Wherever a method is named below, the value is a machine-learned estimate of what it would give, not a calculation or measurement. Some random noise has been added.

For reference, the ML-estimated HSE binding energy (positive if they attract) (between neutral defects) for As on N's site next to interstitial Ag in wurtzite AlN (P63mc) is 0.89 eV.
The ML-estimated HSE data give the pair binding energy for neutral defects (> 0 is attractive) for B on Y's site next to Ni on Y's site in cubic Y2O3 (Ia-3) as 1.4 eV.
As for silver (111) in contact with dinickel boride (112) (CuAl2 structure) across an interface containing Zr at 2.8 atoms per nm² (remark: this method has passed no lab check, and failed one on pairs that react), the relaxed separation work with ML-estimated r2SCAN+rVV10 comes out at 2.6 J m-2.
In the case of gallium oxide (100) (β-gallia structure) coated with platinum (111), with 0.50 ML of S at the boundary (remark: not checked against measurements), the relaxed work of separation (impurity left on the energetically preferred surface) from ML-estimated r²SCAN is 0.1 J m-2.
Going by ML-estimated r²SCAN, the film-substrate work of separation (including relaxation, with the impurity remaining on the surface where it is more stable) for an overlayer of vanadium (110) on lanthanum aluminate (11-20) (rhombohedral perovskite structure) with N at 0.33 monolayer coverage at the buried interface (remark: not checked against measurements) should be about 2.1 J m-2.
The binding energy of the complex (neutral defects, > 0 is attractive) for Na on Ge's site next to interstitial S in diamond-cubic Ge (Fd-3m), according to ML-estimated HSE, is 2.57 eV.
Using ML-estimated r²SCAN, we find that the interface segregation energy (referenced to the dopant inside the semiconductor, negative if the best interface site attracts it) for B on a host lattice site at the buried interface of lanthanum disilicide (ThSi2 type)-covered SiGe (110) (remark: an idealized interface) is about 0.13 eV.
Turning to the complex formed when one Ru atom in an interstitial position joins the vacancy-centred S2V cluster in diamond-cubic Ge (Fd-3m), the ML-estimated HSE interstitial detachment energy (cost of moving the added interstitial far from the cluster, all species neutral) amounts to 2.73 eV.
The ML-estimated r²SCAN value of the interfacial work of separation (both surfaces relaxed, impurity retained by the one that binds it more strongly) for the tin (100)/Co-ended cobalt monosilicide (111) (FeSi structure) stack with H at 0.43 monolayer coverage between the layers (remark: not checked against measurements) is about 0.83 J m-2.
ML-estimated HSE predicts the overall binding energy for the vacancy-centred N2AsV cluster in α-germanium (remark: all defects neutral) to be about 5.03 eV.
